Estimated by a model fitted to DFT

ML-estimated HSE06 gives the first-neighbour pair formed by one In atom in place of a host Zn atom and Zr on the Zn sublattice in wurtzite ZnO an energy gain upon In_Zn(+1) + Zr_Zn(+2) → In_Zn–Zr_Zn(+3) of -0.88 eV.

estimated HSE06 predicts that the S_C-Li_i complex in cubic diamond (C) has a binding energy of the complex formed via S_C(+2) + Li_i(+1) → S_C–Li_i(+3) of -2.17 eV.

ML-HSE06 gives Ba on Hf's site next to La on Hf's site in polar orthorhombic HfO2 a fixed-charge binding energy for Ba_Hf(0) + La_Hf(-1) → Ba_Hf–La_Hf(-1) of 0.29 eV.

ML-estimated HSE06 gives the nearest-neighbour pair of a single N interstitial and the Sn_Ge substitutional defect in zinc-blende SiGe (an ordered alloy) a charge-neutral pair binding energy of 0.17 eV.

estimated HSE06 gives a single Ga vacancy paired with Y on the In sublattice at nearest-neighbour distance in CuAu-type InGaAs2 (an ordered alloy) a binding energy (Fermi level at the valence band's top) of 0.18 eV.

surrogate HSE06 predicts that La on Ti's site next to Si on Ti's site in rutile (TiO2) has a binding energy with the Fermi level at mid-gap of 0.23 eV.

surrogate HSE06 predicts that F on O's site next to Hf on Sn's site in rutile SnO2 in P42/mnm has a pair binding energy at total charge +1 of 0.15 eV.

estimated HSE06 gives a nearest-neighbor pair of a Co_i interstitial and a zinc vacancy in zinc-blende ZnS in F-43m a binding energy evaluated at the conduction band's bottom of 1.39 eV.

ML-estimated HSE06 gives an extra, interstitial H atom paired with a Li interstitial in zinc-blende AlAs in F-43m a binding energy of the complex formed via H_i(-1) + Li_i(+1) → H_i–Li_i(0) of 0.79 eV.

estimated HSE06 predicts that a nearest-neighbor pair of substitutional Sc on the Hf sublattice and Ge substituting for Hf in Hf0.5Zr0.5O2 in hafnia's polar orthorhombic form, with Hf and Zr in alternate (001) planes has an association energy for Ge_Hf(0) + Sc_Hf(0) → Ge_Hf–Sc_Hf(0) of 0.32 eV.

estimated HSE06 gives the first-neighbour pair formed by one B atom in place of a host Si atom and one N atom in an interstitial position in diamond cubic Si a binding energy evaluated at the valence band's top of 1.24 eV.

estimated HSE06 gives the nearest-neighbour configuration of Ta at a site normally held by La and one K atom in an interstitial position in hexagonal La2O3 in P-3m1 a binding energy when E_F lies at mid-gap of 0.19 eV.